Learned estimates of DFT results for known or invented materials (not simulated directly):

With ML-hybrid DFT (HSE06), we obtain for monoclinic Rb3Tl2H5 [C2/m, No. 12] a predicted band gap of 2.05 eV.
Calculations on cubic YCu3Pd4O12 [Im-3, No. 204] with ML-hybrid DFT (HSE06) yield a predicted band gap of 0.00 eV.
With ML-hybrid DFT (HSE06), we obtain for Na2PbNpS4 [P2/m] a predicted band gap of 1.67 eV.
With ML-hybrid DFT (HSE06), we obtain for triclinic ZnPH5C7O5 [P-1, No. 2] a predicted band gap of 4.87 eV.
With ML-hybrid DFT (HSE06), we obtain for rhombohedral CdNi7C32O32 [R3, No. 146] a predicted band gap of 2.37 eV.
Calculations on monoclinic K2La2NpSe6 [C2/m, No. 12] with ML-hybrid DFT (HSE06) yield a predicted band gap of 2.55 eV.
Calculations on La2Mn6In7SbO24 [P-1] with ML-hybrid DFT (HSE06) yield a predicted band gap of 1.64 eV.
With ML-hybrid DFT (HSE06), we obtain for monoclinic Li2Ca2CuB4O10 [C2/c, No. 15] a predicted band gap of 4.21 eV.
With ML-hybrid DFT (HSE06), we obtain for monoclinic Sn(OH)Cl3·3H2O [P2_1/c, No. 14] a predicted band gap of 4.86 eV.
Calculations on rhombohedral NaCaLa3O6 [R-3c, No. 167] with ML-hybrid DFT (HSE06) yield a predicted band gap of 5.20 eV.
With ML-GW (G0W0@r2SCAN), we obtain for triclinic Na16Ir3RuO16 [P-1, No. 2] a predicted band gap of 1.51 eV.
Calculations on orthorhombic PaNbO5 [Pmma, No. 51] with ML-hybrid DFT (HSE06) yield a predicted band gap of 3.63 eV.